Estimated by a model fitted to DFT

Within ML-r2SCAN+rVV10, P42/n Hf3Ge(110) on Fm-3m RbI(110) (remark: this method failed a lab check: work of separation) is found to have a work of separation of 0.71 J/m².
Within ML-r2SCAN+rVV10, TiAl(101)/PtSe2(0001) is found to have a work of separation of 1.52 J/m².
Within ML-r2SCAN+rVV10, Si3Ge(112) [diamond structure (110)]/Bi2In4S9(001) is found to have a work of separation of 1.71 J/m².
CaCl2(100)/SnO2(110) was studied in ML-r2SCAN+rVV10, where its work of separation equals 1.16 J/m².
Cu(111)/Pt6Si5(001) was studied in ML-r2SCAN+rVV10, where its work of separation equals 3.29 J/m².
TaNi3(100)/Mg2Ge(111) was studied in ML-r2SCAN+rVV10 (remark: this method failed a lab check: work of separation), where its work of separation equals 2.03 J/m².
Within ML-r2SCAN+rVV10, MgGeP2(110)/ZnGeP2(101) is found to have a work of separation of 1.26 J/m².
the Sr(001)/TiAl-terminated antiperovskite-structured Ti3AlN(001) interface was studied in ML-r2SCAN+rVV10 (remark: this method has passed no lab check, and failed one on pairs that react), where its work of separation equals 1.2 J/m².
Within ML-r2SCAN+rVV10, Rb2Se(111)/Li2PdO2(011) is found to have a work of separation of 0.47 J/m².
Within ML-r2SCAN+rVV10, I4/mmm KrF2(112) on I4/mmm Ba3In2O6(001) is found to have a work of separation of 0.54 J/m².
InGaP2(100) [zincblende (110)]/CaTiO3(001) was studied in ML-r2SCAN+rVV10, where its work of separation equals 1.11 J/m².
P-6m2 WC(10-10) on F-43m DyNiSb(100) was studied in ML-r2SCAN+rVV10 (remark: this method failed a lab check: work of separation), where its work of separation equals 3.14 J/m².
ZrSi2(010)/cubic ZrO2(110) was studied in ML-r2SCAN+rVV10 (remark: this method failed a lab check: work of separation), where its work of separation equals 2.02 J/m².
Within ML-r2SCAN+rVV10, GdAlO3(001)/Cu2GeS3(010) is found to have a work of separation of 1.29 J/m².
Within ML-r2SCAN+rVV10, LuS(100)/W2C(010) is found to have a work of separation of 2.66 J/m².
Within ML-r2SCAN+rVV10, Fm-3m Pt(110) on P-6m2 MoC(10-11) is found to have a work of separation of 4.68 J/m².